Neural-network predictions for real and hypothetical materials

ML-r2SCAN+rVV10 run on a-Ga–Mg–Zn–Sn–O (13.8 at.% Ga, 12.5 at.% Mg, 9.9 at.% Zn, 6.9 at.% Sn and 56.9 at.% O) (remark: a learned potential made the glass) finished: Young's modulus E = 116 GPa
ML-r2SCAN+rVV10 with HSE06 band edges run on GaSe2 (P1), point defect Br_{Se}, at the allowed chemical potentials that minimize its formation energy (remark: further charges may be stable) finished: energy of defect formation with the Fermi level at the gap centre = 1.23 eV
ML-r2SCAN+rVV10 with HSE06 band edges run on Pa-3 CuS2(100) on Pnma SrZrO3(001) (remark: this method failed a lab check) finished: Ec − EF at the interface = 2.99 eV
ML-r2SCAN+rVV10 run on Sr7Ga2AgSb7 (P-1) finished: effective mass of holes = 0.46 m₀